Predictions of a model fitted to DFT (not calculations):

melt-quenched amorphous Si0.54La0.46Ox
functional: an ML model of a learned potential
density: 4.36 g/cm³

RbZnBrCl2 in P2_1/m
functional: ML-r2SCAN+rVV10
hole mass: 2.82 m_e

Sr4TiN4 in P-1
functional: ML-r2SCAN+rVV10
mean lattice thermal conductivity with one isotope of each element at 300 K by the Boltzmann equation in r2SCAN: 2.64 W/(m K)

TaMgIrIn in F-43m
functional: ML-r2SCAN meta-GGA
predicted band gap: 0.00 eV

BiO(PO4) in P2_12_12_1
functional: ML-r2SCAN meta-GGA
predicted band gap: 1.60 eV

MgHf2O5 in Cmcm, Co_{Hf} center, defect formation energy minimized over growth conditions
functional: ML-r2SCAN with HSE06 band edges
remark: further charges may be stable
formation energy with Fermi level in mid gap: 1.11 eV

Mg2NbNi12O19 in P4mm
functional: ML-HSE06 hybrid DFT
predicted band gap: 0.14 eV

bismuth oxybromide monolayer supported on iridium ditelluride
functional: ML-r2SCAN+rVV10 with HSE06 band edges
remark: this method failed a lab check
electron barrier: 0.17 eV

gold(111) contact on thallium iodide (001)
functional: ML-r2SCAN+rVV10 with HSE06 band edges
remark: this method failed a lab check
electron barrier: 1.03 eV

Co6MnO8 in Fm-3m
functional: ML-r2SCAN+U and HSE06
electronic permittivity: 5.01

AuCd(001) surface in Pmma
functional: ML-r2SCAN meta-GGA
work function: 4.46 eV

tantalum phosphide (001) contact on copper niobium sulfide (100), fit 2
functional: ML-r2SCAN+rVV10 with HSE06 band edges
remark: this method failed a lab check
electron barrier: 0.99 eV